Machine-learning estimates for known or invented materials:

At the ML-r²SCAN+rVV10 and r²SCAN level, MgSnSb₂ (magnesium tin antimonide) (I4̄2d, no. 122) shows a piezoelectric stress coefficient e_33 maximized over crystal orientation of 0.0 C m⁻².
At the ML-r²SCAN+U and HSE06 level, Al2 C2 Mg2 Ni1 O10 (C222₁, no. 20) shows a piezoelectric stress coefficient e_33 maximized over crystal orientation of 0.1 C m⁻².
At the ML-r²SCAN level, C3GeO8 (I-42m) shows a piezoelectric stress coefficient e_33 maximized over crystal orientation of 0.1 C m⁻².
According to ML-r²SCAN, Be1 Ge1 P1 Sb1 (Pm, no. 6) has a piezoelectric stress coefficient e_33 maximized over crystal orientation of 0.2 C m⁻².